Surrogate-model predictions

SiC, Au_Si-V_Si pair in charge state 0, 4H
functional: surrogate r2SCAN
migration energy: 4.02 eV